Estimates, from a fitted model

Using Ru2N? Its ML-estimated electrical resistivity is 66 μΩ cm. Using ScIrSi? Its ML-estimated electrical resistivity is 221 μΩ cm.